Estimated by a model fitted to DFT

MgO (Fm-3m), Te migration by the interstitial mechanism, rock-salt, charge -2 by estimated r²SCAN → migration barrier 1.93 eV
4H-silicon carbide, Ga incorporated on the C sublattice adjacent to Ti incorporated on the Si sublattice by surrogate HSE06 (remark: shallow levels aren't counted) → charge-state transition level (0/1-) under the CBM 1.74 eV
monoclinic hafnium oxide, migration of the Pd interstitial, q = +3 by ML-HSE06 → migration barrier 3.6 eV
diamond cubic silicon (Fd3̄m), substitutional Mn dopant adjacent to a substitutional Pd dopant by surrogate HSE06 → pairing energy (positive means attraction) for Mn_Si (q = 0) + Pd_Si (q = -1) -> (Mn_Si–Pd_Si) (q = -1) 1.15 eV